Properties predicted by machine learning (not simulated directly)

rhombohedral K3CaCrRe3B8Sb16 (R3m, rhombohedral) was studied in ML-HSE06, where its estimated band gap equals 0.68 eV.

Within ML-HSE06, orthorhombic MgBe4Al2S8 (Pnma, orthorhombic) is found to have an estimated band gap of 4.36 eV.

hexagonal CaSi4O9 (P-6c2, hexagonal) was studied in ML-HSE06, where its estimated band gap equals 6.39 eV.

cubic Sm2LiS (Fm-3m, cubic) was studied in ML-HSE06 (remark: 4f levels left out), where its estimated band gap equals 0.00 eV.

monoclinic Y3In2CuS7 (P2/c, monoclinic) was studied in ML-G0W0 with spin-orbit coupling, where its estimated band gap equals 1.77 eV.

Within ML-HSE06, triclinic K4VTe2S13 (P-1, triclinic) is found to have an estimated band gap of 1.91 eV.

Within ML-HSE06, rhombohedral CaSnB2S6 (R-3, rhombohedral) is found to have an estimated band gap of 1.91 eV.

hexagonal YAg3Ti2O7 (P63/m, hexagonal) was studied in ML-HSE06, where its estimated band gap equals 3.32 eV.

orthorhombic Na2AgNbS4 (Fddd, orthorhombic) was studied in ML-DD-r2SCANH with spin-orbit coupling, where its estimated band gap equals 3.59 eV.

Within ML-HSE06, trigonal Pa3O8 (P-31m, trigonal) is found to have an estimated band gap of 0.00 eV.

orthorhombic Hf(ClO4)F (Cccm, orthorhombic) was studied in ML-HSE06, where its estimated band gap equals 5.93 eV.

monoclinic ZnSBr2 (C2, monoclinic) was studied in ML-HSE06, where its estimated band gap equals 3.74 eV.

S4Br2 (C2) was studied in ML-HSE06, where its estimated band gap equals 2.63 eV.

orthorhombic Cs5BiWO3 (Cmc21, orthorhombic) was studied in ML-HSE06, where its estimated band gap equals 0.66 eV.

Within ML-HSE06, cubic Sr2AlIrO6 (Fm-3m, cubic) is found to have an estimated band gap of 0.40 eV.

triclinic Yb2CoRuO6 (P-1, triclinic) was studied in ML-HSE06, where its estimated band gap equals 1.64 eV.